Neural-network predictions for possibly hypothetical materials (not simulated directly)

ML-r2SCAN run on Au3RhH7 (space group Imm2) finished: θD = 211 K
ML-r2SCAN run on PdHfAu (space group I4mm) finished: smallest principal plasma frequency = 4.13 eV